Estimated by a model fitted to DFT

bcc Mo(110) covered by tetragonal Ni$_{3}$P(110) by ML-r²SCAN+rVV10 -> work of separation W$_{sep}$ 4.13 J/m²